{"formula": "monoclinic CsRb2BrF2", "sg": "P21/m, monoclinic", "xc": "ML-r²SCAN+rVV10", "hole effective mass mh* [m₀]": 5.3}
{"formula": "monoclinic CuCrP2S6 (CCPS)", "sg": "P2/c, monoclinic", "xc": "ML-r²SCAN+rVV10 and PBEsol+U", "static dielectric constant κ": 11.0}